Machine-learning estimates for known or invented materials (not simulated directly):

| Crystal | Symmetry | Case | Method | Ionisation energy [eV] |
|---|---|---|---|---|
| monoclinic bismuth lithium selenide (BiLiSe₂) | No. 4 | (101̄) surface plane, from the bulk band edges | ML-HSE06 hybrid DFT | 5.54 |